Surrogate-model predictions

Calculations on I-43d Cu15Si4(100) on P42/mnm MgTa2O6(100) with ML-predicted r2SCAN+rVV10 (remark: this method failed a lab check: work of separation) yield a work of separation of 0.76 J/m².
Calculations on a CuZn(110)/fluorite-type BaF₂(110) stack with ML-predicted r2SCAN+rVV10 (remark: this method failed a lab check: a work of adhesion's change between two substrates) yield a work of separation of 0.38 J/m².
Calculations on cubic Ta₃Al₂C(100) on a cubic NbC(100) substrate with ML-predicted r2SCAN+rVV10 yield a work of separation of 3.45 J/m².
Calculations on monoclinic Nb₆C₅(021) on a tetragonal TaMoN(001) substrate with ML-predicted r2SCAN+rVV10 yield a work of separation of 1.96 J/m².
With ML-predicted r2SCAN+rVV10, we obtain for Fd-3m Fe3O4(111) on Im-3m Na(110) a work of separation of 1.76 J/m².
With ML-predicted r2SCAN+rVV10, we obtain for F-43m BP(111)B on R-3m Ca2Pt3O8(0001) a work of separation of 2.47 J/m².
Calculations on rhombohedral LiPb(011̄2) on a L12 HfIr₃(100) substrate with ML-predicted r2SCAN+rVV10 yield a work of separation of 3.13 J/m².
With ML-predicted r2SCAN+rVV10, we obtain for cubic HfRu(110) on a fcc Th(100) substrate a work of separation of 3.16 J/m².
Calculations on cubic LuMg(100) on a cubic KZnF₃(100) substrate with ML-predicted r2SCAN+rVV10 (remark: this method failed a lab check: work of separation) yield a work of separation of 2.93 J/m².
With ML-predicted r2SCAN+rVV10, we obtain for rhombohedral KNdTe₂(0001) on a cubic CdTe(111)A substrate a work of separation of 0.4 J/m².
Calculations on trigonal Ni₂In₃(011̄1) on a monoclinic Cu₂SiSe₃(010) substrate with ML-predicted r2SCAN+rVV10 (remark: this method failed a lab check: work of separation) yield a work of separation of 1.13 J/m².
With ML-predicted r2SCAN+rVV10, we obtain for α-Ga(111) on an orthorhombic PtGe₂(010) substrate a work of separation of 1.88 J/m².